Q: What does ML-r²SCAN+rVV10 with HSE06 band edges give for Te (10-10) contacted by RuO2 (110) (remark: this method failed a lab check)?
A: The φ_Bn is 0.37 eV.

Q: What does ML-r²SCAN+rVV10 with HSE06 band edges give for Pm-3m NiAl(110) on P63mc ZnS(10-10) [4H polytype] (remark: this method failed a lab check)?
A: The φ_Bn is 1.53 eV.

Task: estimate the ML-r²SCAN+rVV10 with HSE06 band edges result for LiBr (100) contacted by LaMg2 (100) (remark: this method failed a lab check).
Answer: φ_Bn 1.96 eV

Q: What does ML-r²SCAN+rVV10 with HSE06 band edges give for cubic GeTe (110) contacted by monoclinic MoO2 (10-1) (remark: this method failed a lab check)?
A: The φ_Bn is 0.45 eV.

Q: What does ML-r²SCAN+rVV10 with HSE06 band edges give for AlAs (110) contacted by LaNi2 (110) (remark: this method failed a lab check)?
A: The φ_Bn is 0.82 eV.

Task: estimate the ML-r²SCAN+rVV10 with HSE06 band edges result for P63/mmc TaS2(0001) on R3m KNO3(11-20) (remark: this method failed a lab check).
Answer: φ_Bn 3.46 eV

Task: estimate the ML-r²SCAN+rVV10 with HSE06 band edges result for SrAl4O7 (001) contacted by MnAs (10-10) (remark: this method failed a lab check).
Answer: φ_Bn 2.12 eV

Q: What does ML-r²SCAN+rVV10 with HSE06 band edges give for GaP (110) contacted by Pd4Se (110) (remark: this method failed a lab check)?
A: The φ_Bn is 1.35 eV.

Task: estimate the ML-r²SCAN+rVV10 with HSE06 band edges result for SrHBr (001) contacted by Ag (100) (remark: this method failed a lab check).
Answer: φ_Bn 1.56 eV

Task: estimate the ML-r²SCAN+rVV10 with HSE06 band edges result for SrMg2Bi2 (0001) contacted by ZrC (100) (remark: this method failed a lab check).
Answer: φ_Bn 0.95 eV

Task: estimate the ML-r²SCAN+rVV10 with HSE06 band edges result for LaCuOS (001) contacted by CoPt (101) (remark: this method failed a lab check).
Answer: φ_Bn 2.01 eV

Q: What does ML-r²SCAN+rVV10 with HSE06 band edges give for CaF2 (110) contacted by NbSb2 (001) (remark: this method failed a lab check)?
A: The φ_Bn is 2.58 eV.